{"compound": "monoclinic sodium sulfide Na2S11", "space_group": "#5", "method": "ML-r2SCAN+rVV10", "bulk modulus [GPa]": 13.6}
{"compound": "triclinic PbNi(CO3)2", "space_group": "#2", "method": "ML-DFT (r2SCAN)", "bulk modulus [GPa]": 92}
{"compound": "BaCo3Ga2", "space_group": "P6/mmm", "method": "ML-DFT (r2SCAN)", "bulk modulus [GPa]": 83}
{"compound": "tetragonal barium metatantalate", "space_group": "#83", "method": "ML-DFT (PBEsol)", "bulk modulus [GPa]": 150}
{"compound": "tetragonal intermetallic Zr2NiAu3", "space_group": "#99", "method": "ML-DFT (r2SCAN)", "bulk modulus [GPa]": 162}
{"compound": "tetragonal intermetallic Ru2Ga5Al", "space_group": "#123", "method": "ML-DFT (r2SCAN)", "bulk modulus [GPa]": 143}
{"compound": "Ni2Pt3Ge", "space_group": "P4/mmm", "method": "ML-DFT (r2SCAN)", "bulk modulus [GPa]": 221}
{"compound": "monoclinic intermetallic BaZn2", "space_group": "#15", "method": "ML-DFT (r2SCAN)", "bulk modulus [GPa]": 30.5}
{"compound": "tetragonal titanium indium zinc carbide Ti5In2ZnC5", "space_group": "#123", "method": "ML-DFT (PBEsol)", "bulk modulus [GPa]": 152}
{"compound": "monoclinic barium selenide Ba6Se5", "space_group": "#12", "method": "ML-r2SCAN+rVV10", "bulk modulus [GPa]": 32.4}
{"compound": "orthorhombic intermetallic V4Ga11", "space_group": "#63", "method": "ML-DFT (r2SCAN)", "bulk modulus [GPa]": 117}
{"compound": "monoclinic La3KTi5Se3S10", "space_group": "#12", "method": "ML-DFT (r2SCAN)", "bulk modulus [GPa]": 48.5}
{"compound": "Na2Ga2SiS6", "space_group": "Fdd2", "method": "ML-DFT (r2SCAN)", "bulk modulus [GPa]": 27.9}
{"compound": "monoclinic LiCaLuMg3N4", "space_group": "#11", "method": "ML-DFT (r2SCAN)", "bulk modulus [GPa]": 122}
{"compound": "Ca3Zr6Ti3In2Ir12", "space_group": "P4/mmm", "method": "ML-DFT (r2SCAN)", "bulk modulus [GPa]": 143}
{"compound": "Ca8Lu", "space_group": "I4/mmm", "method": "ML-r2SCAN+rVV10", "bulk modulus [GPa]": 19.3}
{"compound": "rhombohedral neodymium lanthanum aluminum oxide NdLaAl2O6", "space_group": "#155", "method": "ML-DFT (r2SCAN)", "bulk modulus [GPa]": 204}
{"compound": "orthorhombic Zn3CrTe2Se2", "space_group": "#35", "method": "ML-DFT (r2SCAN)", "bulk modulus [GPa]": 51.5}
{"compound": "MgZr2Rh4Pd", "space_group": "R-3m", "method": "ML-DFT (r2SCAN)", "bulk modulus [GPa]": 178}
{"compound": "cubic intermetallic Y4PtIn", "space_group": "#216", "method": "ML-DFT (r2SCAN)", "bulk modulus [GPa]": 65}
{"compound": "La2MgCoO6", "space_group": "R-3", "method": "ML-r2SCAN+U", "bulk modulus [GPa]": 162}
{"compound": "rhombohedral ZrF4Al3", "space_group": "#166", "method": "ML-DFT (r2SCAN)", "bulk modulus [GPa]": 36.2}
{"compound": "PdPtSe2", "space_group": "P-4m2", "method": "ML-r2SCAN+rVV10", "bulk modulus [GPa]": 109}
{"compound": "CrGe2CoAl4", "space_group": "P4/mmm", "method": "ML-DFT (r2SCAN)", "bulk modulus [GPa]": 109}